Surrogate-model predictions for materials that may not exist:

[ML-PBEsol + spin-orbit coupling] Ir2B3 [P6_3/mmc, #194]: resistivity at 300 K = 20.4 μΩ cm
[ML-r²SCAN] W2Tc5Fe2 [I4/mmm, #139]: resistivity at 300 K = 40.4 μΩ cm